# Predictions of a model fitted to DFT for real and hypothetical materials (not simulated directly)

| Formula | Functional | Remark | Ideal work of separation [J m⁻²] |
|---|---|---|---|
| Fm-3m TaN(100) on I4/mmm Mn2Au(103) | ML-r2SCAN+rVV10 | this method failed a lab check | 2.3 |
| trigonal Ge<sub>2</sub>As<sub>2</sub>Te<sub>5</sub> (0001)/trigonal La<sub>2</sub>O<sub>3</sub> (0001) interface | ML-r2SCAN+rVV10 | this method failed a lab check | 0.3 |
| I4/mmm Gd2BiO2(101) on Fd-3m C(100), fit 2 | ML-r2SCAN+rVV10 | this method failed a lab check | 2.1 |
| tetragonal Ta<sub>2</sub>Ni (101)/tetragonal NbP (001) interface | ML-r2SCAN+rVV10 | this method failed a lab check | 5.0 |
| cubic HfN (100)/cubic Ag<sub>2</sub>O (110) interface | ML-r2SCAN+rVV10 | this method failed a lab check | 4.2 |
| orthorhombic TaNi<sub>3</sub> (001)/rhombohedral Bi<sub>2</sub>Te<sub>2</sub>S (0001) interface | ML-r2SCAN+rVV10 | this method failed a lab check | 1.5 |
| Pna21 MgSiN2(010) on P63/mmc AuSn(10-11) | ML-r2SCAN+rVV10 | this method failed a lab check | 1.4 |
| olivine-type BeAl<sub>2</sub>O<sub>4</sub> (101)/tetragonal WB (001) interface | ML-r2SCAN+rVV10 | this method failed a lab check | 1.9 |
| hexagonal SrAg<sub>5</sub> (0001)/cubic Nb<sub>3</sub>Ge (100) interface | ML-r2SCAN+rVV10 | this method failed a lab check | 2.5 |
| eulytite-type Bi<sub>4</sub>Ge<sub>3</sub>O<sub>12</sub> (100)/hexagonal MoS<sub>2</sub> (0001) interface | ML-r2SCAN+rVV10 | this method failed a lab check | 0.2 |
| Fm-3m Rh(111) on F-43m AlSb(110) | ML-r2SCAN+rVV10 | this method failed a lab check | 2.9 |
| fcc Pt (111)/C15 PrMg<sub>2</sub> (111) interface, lattice match 3 | ML-r2SCAN+rVV10 | this method failed a lab check | 4.3 |
| rhombohedral AgScO<sub>2</sub> (01-12)/rhombohedral Ba<sub>2</sub>NF (10-14) interface | ML-r2SCAN+rVV10 | this method failed a lab check | 1.1 |
| tetragonal PdHg (101)/cubic Ge (110) interface, lattice match 2 | ML-r2SCAN+rVV10 | this method failed a lab check | 1.8 |
| Fm-3m K2O(110) on Pnma InSbS3(001) | ML-r2SCAN+rVV10 | this method failed a lab check | 0.7 |
| I4/mcm Mo5Si3(110) on F-43m SiGe(110) | ML-r2SCAN+rVV10 | this method failed a lab check | 3.2 |
| P63/mmc Zr(0001) on P42/mnm SnO2(100) | ML-r2SCAN+rVV10 | this method failed a lab check | 5.6 |
| hexagonal Ni<sub>3</sub>N (0001)/trigonal BaMg<sub>2</sub>Sb<sub>2</sub> (10-11) interface | ML-r2SCAN+rVV10 | this method failed a lab check | 1.8 |
| I4/mcm Ta2Ni(101) on P63/mmc Ti2AlC(0001) | ML-r2SCAN+rVV10 | this method failed a lab check | 4.7 |
| P-3m1 BaMg2P2(10-11) on Pmc21 AlGaN2(010) [wurtzite (10-10)] | ML-r2SCAN+rVV10 | this method failed a lab check | 1.2 |
| orthorhombic Sr<sub>2</sub>Sn (100)/cubic AlAs (110) interface | ML-r2SCAN+rVV10 | this method failed a lab check | 1.0 |
| tetragonal BaNb<sub>7</sub>O<sub>9</sub> (001)/α-W (111) interface, lattice match 4 | ML-r2SCAN+rVV10 | this method failed a lab check | 2.4 |
| rhombohedral Bi<sub>2</sub>Te<sub>2</sub>S (0001)/hexagonal WS<sub>2</sub> (0001) interface | ML-r2SCAN+rVV10 | this method failed a lab check | 0.3 |
| hexagonal BeO (10-10)/orthorhombic RuAs<sub>2</sub> (001) interface, lattice match 2 | ML-r2SCAN+rVV10 | this method failed a lab check | 0.7 |
| orthorhombic Cu<sub>3</sub>Sn (100)/hexagonal Sc<sub>2</sub>O<sub>2</sub>S (0001) interface | ML-r2SCAN+rVV10 | this method failed a lab check | 0.6 |
| sillenite Bi<sub>12</sub>GeO<sub>20</sub> (100)/orthorhombic BaSi<sub>2</sub>O<sub>5</sub> (100) interface | ML-r2SCAN+rVV10 | this method failed a lab check | 0.7 |
| orthorhombic Nb<sub>2</sub>C (100)/tetragonal ScVO<sub>4</sub> (101) interface | ML-r2SCAN+rVV10 | this method failed a lab check | 2.4 |
| P63/mmc Co(0001) on P-3m1 SiTe2(0001) | ML-r2SCAN+rVV10 | this method failed a lab check | 1.9 |
| cubic LaSe (100)/rhombohedral PtTe (0001) interface | ML-r2SCAN+rVV10 | this method failed a lab check | 1.3 |
| layered LiNbO<sub>2</sub> (0001)/cubic VN (100) interface | ML-r2SCAN+rVV10 | this method failed a lab check | 1.0 |
| cubic NaBr (100)/monoclinic TaON (100) interface | ML-r2SCAN+rVV10 | this method failed a lab check | 0.5 |
| P42/nmc ZrO2(001) on Fm-3m YN(100) | ML-r2SCAN+rVV10 | this method failed a lab check | 1.5 |